O₁₂H₁₆Sc₂Mg [P2₁/c] was studied in ML-r²SCAN+rVV10 shifted to the HSE06 gap, where its α_dir(589 nm) equals 0.0 per μm. chromium fluoride (CrF₄) [P2₁/c] was studied in ML-r²SCAN+rVV10, where its phonon free energy F_ph(298 K) equals 33 meV atom⁻¹. barium indium chromium oxide (BaIn₃Cr₉O₁₉) [P6₃mc] was studied in ML-r²SCAN+U, where its hole DOS mass m_dh equals 12.5 mₑ. the Ce-Au-In compound CeAu₂In₂ [P4/nmm] was studied in ML-r²SCAN, where its universal anisotropic index equals 0.63.